Output of a DFT surrogate for known or invented materials

At the ML-r²SCAN+U level, cubic FeNi₂Ir₅WO₁₈ in Pn3̄, #201 shows a F_vib(200 K) of 62.3 meV per atom.
According to ML-r²SCAN+rVV10, trigonal In₃GaTe₄ in P31m, #157 has a F_vib(200 K) of -20.2 meV per atom.
According to ML-r²SCAN+rVV10, monoclinic Dy₂OF₄ in C2/c, #15 has a F_vib(200 K) of 37.7 meV per atom.
At the ML-r²SCAN level, cubic NbCrSb in F4̄3m, #216 shows a F_vib(200 K) of 13.7 meV per atom.
According to ML-r²SCAN, tetragonal Ti₃Ni₄Bi₂Sb₂ in I4̄2m, #121 has a F_vib(200 K) of 13.5 meV per atom.
At the ML-r²SCAN level, orthorhombic Co₂NiIr in Cmcm, #63 shows a F_vib(200 K) of 16.6 meV per atom.
At the ML-r²SCAN+U level, triclinic Bi₂NiPd₃O₈ in P1̄, #2 shows a F_vib(200 K) of 49.1 meV per atom.
At the ML-r²SCAN+rVV10 level, Zn2AuAsTe4 in I-42m shows a F_vib(200 K) of -19.3 meV per atom.
According to ML-r²SCAN, NaPr2OsO6 in P21/c has a F_vib(200 K) of 46.7 meV per atom.
At the ML-r²SCAN level, C16H15NO3 in P-1 shows a F_vib(200 K) of 201.0 meV per atom.
At the ML-r²SCAN level, monoclinic Ba₆P₂ON in C2/m, #12 shows a F_vib(200 K) of -12.0 meV per atom.
At the ML-r²SCAN level, orthorhombic Ba₂LaCu₂AlO₇ in Ima2, #46 shows a F_vib(200 K) of 40.3 meV per atom.
According to ML-r²SCAN+U, monoclinic VSiO₃ in C2/c, #15 has a F_vib(200 K) of 83.9 meV per atom.
At the ML-r²SCAN level, cubic V₃Mg₂N in P4₁32, #213 shows a F_vib(200 K) of 46.8 meV per atom.
At the ML-r²SCAN+rVV10 level, La2GdLu2Te6S2 in P21/m shows a F_vib(200 K) of -13.7 meV per atom.
At the ML-r²SCAN+U level, triple perovskite Ba₃CoTa₂O₉ shows a F_vib(200 K) of 41.1 meV per atom.